Learned estimates of DFT results for real and hypothetical materials (not calculations)

ZnAl2O4(110)/CdCN2(11-20) heterojunction; ML-r²SCAN+rVV10 with HSE06 band edges; hole barrier from ZnAl2O4 into CdCN2: -1.43 eV
MgGeN2(100)/WS2(0001) heterojunction, fit 2; ML-r²SCAN+rVV10 with HSE06 band edges; hole barrier from MgGeN2 into WS2: -0.89 eV
Li2PdO2(001)/InP(110) heterojunction; ML-r²SCAN+rVV10 with HSE06 band edges; hole barrier from Li2PdO2 into InP: -0.50 eV
Cu3VS4(100)/CdTe(111)B heterojunction; ML-r²SCAN+rVV10 with HSE06 band edges; hole barrier from Cu3VS4 into CdTe: -0.71 eV
hexagonal MoS2(0001)/Sc2O2S(0001) heterojunction; ML-r²SCAN+rVV10 with HSE06 band edges; hole barrier from MoS2 into Sc2O2S: 0.19 eV
Cmcm CaPtO3(001) on Pnma Sr3GeO(010); ML-r²SCAN+rVV10 with HSE06 band edges; hole barrier from CaPtO3 into Sr3GeO: -2.01 eV
MgO2H2(0001)/Ba2TiO4(10-1) heterojunction; ML-r²SCAN+rVV10 with HSE06 band edges; hole barrier from MgO2H2 into Ba2TiO4: -0.44 eV
HgCdTe2(001) [zincblende (100)]/ZnO(10-10) heterojunction; ML-r²SCAN+rVV10 with HSE06 band edges; hole barrier from HgCdTe2 into ZnO: 1.58 eV
CuPN2(110)/rhombohedral MoS2(0001) heterojunction, fit 2; ML-r²SCAN+rVV10 with HSE06 band edges; hole barrier from CuPN2 into MoS2: -0.37 eV
Zr2N2S(0001)/hexagonal MoS2(0001) heterojunction; ML-r²SCAN+rVV10 with HSE06 band edges; hole barrier from Zr2N2S into MoS2: -0.02 eV
P63mc ZnO(10-10) on R3m InGaZnO4(11-20); ML-r²SCAN+rVV10 with HSE06 band edges; hole barrier from ZnO into InGaZnO4: 0.27 eV
Ba3As14(010)/Na3Sb(0001) heterojunction; ML-r²SCAN+rVV10 with HSE06 band edges; hole barrier from Ba3As14 into Na3Sb: -1.10 eV